Predictions of a model fitted to DFT for real and hypothetical materials (not calculations):

With ML-r²SCAN, we obtain for tetragonal K$_2$SiZr$_5$ (I4/mcm) a bulk modulus B of 31.6 GPa.

With ML-r2SCAN+U, we obtain for weberite-type Na$_2$MgCrF$_7$ (remark: without LO-TO splitting) a top zone-centre optical mode of 625 cm-1.

Calculations on a-Se$_{0.45}$Te$_{0.31}$As$_{0.17}$Sb$_{0.07}$ with ML-r2SCAN+rVV10 (remark: a learned potential made the glass) yield a Young's modulus of 16.8 GPa.

Calculations on a-Se$_{0.78}$Ge$_{0.08}$As$_{0.07}$Te$_{0.07}$ with an ML model of a learned potential yield a ρ of 4.22 g cm⁻³.

Calculations on the (100) surface of tetragonal HgInAlS$_4$ (I$\bar{4}$) with ML-r²SCAN yield an IP of 6.64 eV.

With ML-r²SCAN, we obtain for monoclinic Ca$_8$Rh$_2$Ir (Cm) a bare plasma frequency ω$_{pl}$ of 2.33 eV.

With ML-r2SCAN with HSE06 band edges, we obtain for interstitial Zn in Mg4Zn7O11 (R-3m) (in the growth that favours it most) (remark: further charges may be stable) a formation energy (E$_F$ = E$_g$/2) of 2.70 eV.

Calculations on the (0001) surface of trigonal Sr$_2$TeCl$_2$ (P$\bar{3}$m1) with ML-r²SCAN yield an IP of 5.60 eV.

With ML-r²SCAN, we obtain for the (221) surface of cubic MgPd$_2$Bi (Fm$\bar{3}$m) a work function Φ of 4.15 eV.

Calculations on trigonal Cd$_5$Nb$_4$O$_{15}$ (P$\bar{3}$m1) with ML-HSE yield a predicted electronic band gap of 3.77 eV.

Calculations on monoclinic Hf$_5$Ti$_2$N$_8$ (C2/m) with ML-r²SCAN yield a bare plasma frequency ω$_{pl}$ of 4.73 eV.

Calculations on the (100) surface of cubic Cu$_3$Bi$_2$Se$_2$ (I2$_1$3) with ML-r²SCAN yield an O adsorption energy (r2SCAN) of 0.92 eV.

Calculations on ScSi(010) (Cmcm) on top of Cu$_2$HgGeS$_4$(001) (I$\bar{4}$2m) with ML-r2SCAN+rVV10 (remark: this method failed a lab check) yield a work of separation of 1.88 J/m2.

Calculations on monoclinic Zn$_2$AuSbO$_6$ (C2/m) with ML-r²SCAN yield a shear modulus of elasticity of 37.5 GPa.

Calculations on rhombohedral potassium iodate (KIO$_3$) (R3c) with ML-r²SCAN yield a total (electronic + ionic) dielectric constant of 8.2.

With ML-r²SCAN, we obtain for the dilute limit of Ru doping in cubic tin (Sn) (Fd$\bar{3}$m) an impurity solution energy relative to its pure element of 2.07 eV.